About these data: all values are estimated by a machine-learned model of the named method and are neither calculated nor measured. Some random noise has been added.

With the estimated HSE functional, the binding energy Eb (positive means attraction) for neutral pair from neutral constituents for the C–Mg complex (C_Zr–Mg_Zr) in monoclinic ZrO2 works out to about 1.4 eV.
In estimated HSE, the attachment energy (one extra neutral interstitial joining a neutral cluster, positive if bound) associated with the complex formed when an extra Na atom between lattice sites joins the N4V complex in germanium (Ge) is 3.21 eV.
The estimated r²SCAN value of the segregation energy (final minus initial energy as the dopant leaves the semiconductor interior for the best interface site) for a single Fe interstitial at the interface of Si(111) with an overlayer of LaNi₃ (remark: an idealized interface) is -2.10 eV.
The estimated r²SCAN number for the interface segregation energy (lowest-energy interface site minus semiconductor bulk site) of an interstitial Mn atom at the interface of a-Si₀.₆Ca₀.₄O₁.₁₆N₀.₂₉ on SiGe(001) (remark: an idealized interface; a learned potential made the glass) is -0.03 eV.
In estimated r²SCAN, the relaxed work of adhesion associated with Ta(110) bonded to Ti₂N(111) with 6.2 atoms/nm² of Mg in between (remark: not checked against measurements) is 1.4 J/m^2.
Evaluating the binding energy of the complex (positive if bound) for neutral pair from neutral constituents for the W_Ge-Na_Ge associate in Ge with estimated HSE gives about 2.4 eV.
Our estimated r²SCAN estimate of the interfacial dopant segregation energy for the Bi_Si substitutional defect at the interface that Si(001) forms with a-Y₀.₈Al₀.₂O₁.₅ (remark: an idealized interface; a learned potential made the glass) is about 0.0 eV.
The estimated r2SCAN+rVV10 relaxed separation work (lower of the values for leaving the impurity on the film or on the substrate) for an overlayer of Pt(111) on corundum-structured Al₂O₃(0001) with N at an areal density of 8.9 nm^-2 at the buried interface (remark: this method failed a lab check: a work of adhesion's change between two substrates) is 0.4 J/m^2.
Estimated r²SCAN puts the relaxed work of separation (cost per unit area of detaching the film, with the impurity on the more favourable face) for a layer of Rh(111) on a substrate of tetragonal zirconia-structured HfO₂(001) with P at 0.83 monolayer coverage sandwiched between them (remark: not checked against measurements) at about 0.1 J/m^2.
System: a vacancy of Si next to Ga on Si's site in ZrSiO4 (I41/amd); functional: estimated HSE; pairing energy (> 0 is attractive) for neutral pair from neutral constituents: 0.1 eV.
The predicted cluster binding energy (isolated neutral vacancy and dopants minus the neutral cluster) for the dopant-decorated vacancy BeIn3V in diamond cubic Si, using estimated HSE, is 6.7 eV.
Density functional theory with estimated r²SCAN puts the relaxed film-substrate work of separation for Ag(001) bonded to WSi₂(001) with N at an areal density of 4.3 nm^-2 in between (remark: not checked against measurements) at 1.36 J/m^2.
At the estimated r²SCAN level, the solute segregation energy (energy with the dopant at its preferred interface site less that with it in the semiconductor) for the a-Al₀.₉Mg₀.₁O₁.₄₅/SiGe(001) heterointerface hosting substitutional Be on the Si site (remark: an idealized interface; a learned potential made the glass) is -1.5 eV.
Entry for a defect pair of interstitial Zn and a substitutional As impurity at the O site in IGZO (P2/m, long-range-ordered alloy): estimated HSE binding energy (positive if they attract) (between neutral defects) = 1.5 eV.
If you need the interfacial segregation energy for Co at an interstitial site at the plane of contact between AuCu (relaxed from COD 9004223) and Ge(110) (remark: an idealized interface), estimated r²SCAN gives -0.73 eV.
The estimated HSE number for the binding energy (positive if they attract) (between neutral defects) of vanadium on Si's site next to interstitial Ta in zinc-blende SiGe (F-43m, an ordered alloy) is about 1.9 eV.
For the Mg-on-Si substitution at the interface that SiGe(110) forms with Ni₂Si (Co2Si type) (remark: an idealized interface), the interfacial segregation energy (energy at the preferred interface site, taking the semiconductor interior as zero) expected from estimated r²SCAN is -2.0 eV.
